Estimates for ideal, clean interfaces

{"formula": "half-Heusler LiZnN(110)/half-Heusler LiAlGe(110) interface", "xc": "estimated r2SCAN+rVV10", "W_sep [J/m^2]": 1.26}
{"formula": "hexagonal SrPd₅(11-21)/rhombohedral NiS(11-20) interface", "xc": "estimated r2SCAN+rVV10", "W_sep [J/m^2]": 2.08}